Surrogate-model predictions for materials that may not exist (not first-principles results)

According to ML-HSE06 on a learned potential's paths, Ge_i migration in Sn3GeTe4 [Cm] (ion charge: 2, path: the easiest) has a migration barrier of 0.50 eV.
At the ML-r2SCAN+rVV10 level, monolayer WSSe (S side down) on Rh(111) shows a unrelaxed work of separation of 1.43 J/m².
According to ML-r2SCAN+rVV10, a CoAl(110) coating on Sc-terminated aluminium diboride-type ScB2(11−21) (remark: this method failed a lab check) has a work of separation of 2.50 J/m².
According to ML-r2SCAN+rVV10, a Ga(010) coating on B-type pentoxide-type Nb2O5(110) (remark: this method failed a lab check) has a work of separation of 0.80 J/m².
According to ML-r2SCAN+rVV10, Fm-3m Mg2Si(110) on R-3m SrCN2(11-20) (remark: this method failed a lab check) has a work of separation of 0.93 J/m².
At the ML-DFT (r2SCAN) level, K2MgHgF6 [Fm-3m] shows a hole mass of 2.67 m_e.
According to ML-HSE06 with spin–orbit coupling, GaAsP (P content 31.25%)/InP grown on GaAs(110) (remark: this method failed a lab check) has a hole barrier from the first layer into the second of 0.11 eV.
At the ML-DFT (r2SCAN) level, Pd2Zr [P63/mmc] shows a resistivity at 300 K of 51 μΩ cm.
According to ML-r2SCAN+D4, ScZr3Te2 [Fddd] has a bulk modulus of 87 GPa.
According to ML-DFT (r2SCAN), CdLa6Te2 [P-62m] has a resistivity at 300 K of 143 μΩ cm.
At the ML-r2SCAN with HSE06's shift level, a-Ge10Sb41Te49 (remark: a learned potential made the glass; this method failed a lab check) shows an estimated Tauc gap of 0.50 eV.
At the ML-DFT (r2SCAN) level, the (110) surface of Os3Ni4 [I4/mmm] shows a surface energy of 2.48 J/m2.
According to ML-HSE06 with spin–orbit coupling, Si0.03125Ge0.96875/GaAs0.8125Sb0.1875 on Si0.6875Ge0.3125(001) (remark: this method failed a lab check) has an electron barrier from the first layer into the second of -0.03 eV.
According to ML-DD-r2SCANH with spin-orbit coupling, SnIn2ZnN4 [I-42m] has an estimated band gap of 0.80 eV.
At the ML-DFT (r2SCAN) level, the (111) surface of Fe2Sb [Amm2] shows a surface energy of 0.74 J/m2.
According to ML-DFT (r2SCAN), IrCu9Cr7Ti7La8 [I-4] has a shear modulus of 26.0 GPa.
At the ML-r2SCAN+rVV10 level, C10H10O4S2 [P-1] shows a hole mass of 4.2 m_e.
At the ML-hybrid DFT (HSE06) level, an oxygen-for-arsenic substitution in Mg2Si2As3P [C2] (remark: further charges may be stable) shows a transition level above valence band (+1/0) of 0.86 eV.
According to ML-r2SCAN+rVV10 with HSE06 band edges, tetragonal Zr3Si(110)/monoclinic Ga2Se3(010), lattice match 2 (remark: this method failed a lab check) has an electron barrier of 0.77 eV.
At the ML-r2SCAN with HSE06 band edges level, La3S4/Ge(110) (remark: this method failed a lab check) shows an electron barrier of 0.47 eV.
At the ML-DFT (r2SCAN) level, Sn4Fe4Sc3 [P3m1] shows a bulk modulus of 87 GPa.
According to ML-hybrid DFT (HSE06), Y3BiK4S8 [R-3m] has an estimated band gap of 3.23 eV.
According to ML-hybrid DFT (HSE06), Ag3TeF8 [C222] has an estimated band gap of 0.00 eV.
According to ML-r2SCAN+rVV10 with HSE06 band edges, cubic FeCo(110)/tetragonal Zr3GeO8(001) (remark: this method failed a lab check) has an electron barrier of 1.62 eV.